PtMo4Mn2Ta5 in #123 | ML-DFT-r2SCAN | formation energy: -0.2 eV per atom
Al0.375Ga0.625As0.875Sb0.125/Ge heterojunction on a (001) GaAs substrate | ML-HSE06 + spin-orbit coupling (remark: this method failed a lab check) | conduction band offset (Ge relative to Al0.375Ga0.625As0.875Sb0.125): -0.2 eV